Predictions of a model fitted to DFT for possibly hypothetical materials:

At the ML-r2SCAN meta-GGA level, C2GdKO6 (space group C2/c, No. 15) shows a constant-volume specific heat (Cv, 298 K) of 0.515 J/g·K.
According to ML-r2SCAN+rVV10, Ba3NSb (space group P63/mmc, No. 194) has a constant-volume specific heat (Cv, 298 K) of 0.215 J/g·K.
At the ML-r2SCAN meta-GGA level, GaO (space group P42/m, No. 84) shows a constant-volume specific heat (Cv, 298 K) of 0.459 J/g·K.
At the ML-r2SCAN meta-GGA level, F3O3PTm2 (space group P21/c, No. 14) shows a constant-volume specific heat (Cv, 298 K) of 0.368 J/g·K.
According to ML-r2SCAN meta-GGA, MgPd4Sc3Si4 (space group Pm, No. 6) has a constant-volume specific heat (Cv, 298 K) of 0.392 J/g·K.
According to ML-r2SCAN meta-GGA, H3RbZn (space group P63/mmc, No. 194) has a constant-volume specific heat (Cv, 298 K) of 0.485 J/g·K.
At the ML-r2SCAN meta-GGA level, RuY4Zn (space group C2/c, No. 15) shows a constant-volume specific heat (Cv, 298 K) of 0.278 J/g·K.
According to ML-r2SCAN+rVV10, AlLiSe2 (space group P-4m2, No. 115) has a constant-volume specific heat (Cv, 298 K) of 0.460 J/g·K.
At the ML-r2SCAN+U level, Ni2ScTaO6 (space group R3) shows a constant-volume specific heat (Cv, 298 K) of 0.437 J/g·K.
At the ML-r2SCAN meta-GGA level, CHf3Sb (space group Pm-3m, No. 221) shows a constant-volume specific heat (Cv, 298 K) of 0.166 J/g·K.
According to ML-r2SCAN meta-GGA, F6H6O2Ti (space group P41212, No. 92) has a constant-volume specific heat (Cv, 298 K) of 1.05 J/g·K.
At the ML-r2SCAN+U level, Ba2MnO6Po (space group Fm-3m, No. 225) shows a constant-volume specific heat (Cv, 298 K) of 0.339 J/g·K.
At the ML-r2SCAN+rVV10 level, O2SSe2Sr5 (space group Immm, No. 71) shows a constant-volume specific heat (Cv, 298 K) of 0.352 J/g·K.
At the ML-r2SCAN+U level, NiO8Sr7 (space group P4/mmm, No. 123) shows a constant-volume specific heat (Cv, 298 K) of 0.443 J/g·K.
At the ML-r2SCAN+U level, InNi3O6Pt2 (space group P-3m1, No. 164) shows a constant-volume specific heat (Cv, 298 K) of 0.302 J/g·K.
At the ML-r2SCAN+rVV10 level, As2SiSr (space group I-42d, No. 122) shows a constant-volume specific heat (Cv, 298 K) of 0.343 J/g·K.
At the ML-r2SCAN+U level, BaFeO6U (space group C2, No. 5) shows a constant-volume specific heat (Cv, 298 K) of 0.347 J/g·K.
At the ML-r2SCAN+rVV10 level, AgGaSiSe4 (space group I-4) shows a constant-volume specific heat (Cv, 298 K) of 0.309 J/g·K.
At the ML-r2SCAN meta-GGA level, Sm3InH (space group Pm-3m) shows a constant-volume specific heat (Cv, 298 K) of 0.190 J/g·K.
According to ML-r2SCAN meta-GGA, F2N2SSr2 (space group I-42m, No. 121) has a constant-volume specific heat (Cv, 298 K) of 0.532 J/g·K.
According to ML-r2SCAN meta-GGA, Bi2C4N2O4Th9 (space group R3m, No. 160) has a constant-volume specific heat (Cv, 298 K) of 0.176 J/g·K.
At the ML-r2SCAN meta-GGA level, AsSe4Y (space group P-1, No. 2) shows a constant-volume specific heat (Cv, 298 K) of 0.294 J/g·K.
At the ML-r2SCAN meta-GGA level, Ag6BiF12 (space group R-3, No. 148) shows a constant-volume specific heat (Cv, 298 K) of 0.407 J/g·K.
According to ML-r2SCAN meta-GGA, antifluorite Be2Si has a constant-volume specific heat (Cv, 298 K) of 1.16 J/g·K.
According to ML-r2SCAN meta-GGA, Cu2Hg2MnO6Sr (space group P4/mmm, No. 123) has a constant-volume specific heat (Cv, 298 K) of 0.323 J/g·K.
According to ML-r2SCAN meta-GGA, CaIn2Ni3 (space group P63/mmc, No. 194) has a constant-volume specific heat (Cv, 298 K) of 0.318 J/g·K.
According to ML-r2SCAN meta-GGA, Cr3InGe2 (space group P6/mmm) has a constant-volume specific heat (Cv, 298 K) of 0.336 J/g·K.
At the ML-r2SCAN+rVV10 level, As6TaW (space group Pnma, No. 62) shows a constant-volume specific heat (Cv, 298 K) of 0.229 J/g·K.
According to ML-r2SCAN+rVV10, Br4ClNb (space group P-1, No. 2) has a constant-volume specific heat (Cv, 298 K) of 0.318 J/g·K.
At the ML-r2SCAN meta-GGA level, AuCa2Rh (space group P4/mmm, No. 123) shows a constant-volume specific heat (Cv, 298 K) of 0.251 J/g·K.
According to ML-r2SCAN+rVV10, AuCl (space group P42/ncm, No. 138) has a constant-volume specific heat (Cv, 298 K) of 0.203 J/g·K.
According to ML-r2SCAN meta-GGA, AgAlO6Sn2 (space group C2/c, No. 15) has a constant-volume specific heat (Cv, 298 K) of 0.398 J/g·K.